Estimates, from a fitted model

ML-estimated Debye temperature [K]
Ce$_{10}$IrSn$_{3}$ | 180
SrCe2NiO5 (space group Immm) | 363
Li2Pd2.88Sn0.12B | 245
TlSb$_{2}$ | 133
Cr$_{2}$Rh$_{15}$O$_{15}$ | 389
GeSb$_{3}$Zr$_{5}$ | 319
PtYSi | 303
SrCrFeAs$_{2}$ (space group I4/mmm) | 250
CaGe$_{2}$B$_{2}$O$_{8}$ | 563
Rb$_{6}$Cr$_{3}$As$_{5}$ | 165
In3Al5O12 | 637
BaPt2Se2 | 162
Ni$_{0.85}$V$_{2}$Se$_{3.6}$S$_{0.4}$ | 285
Cs2Mn2TlF7 | 260
Sm7Ir3 | 179
Mg$_{2}$P$_{3}$ | 492
Ga20TeC4 | 315
SmVRuO | 314
Na$_{0.85}$Li$_{0.15}$F | 494
Mo$_{2}$GeC | 433
Ta$_{2}$ZnC | 381
Rh$_{15}$Ga$_{2}$S$_{15}$ | 333
ErCl2.85Br0.15 | 180
ZrP$_{1.4}$Se$_{0.4}$Te$_{0.1}$ | 415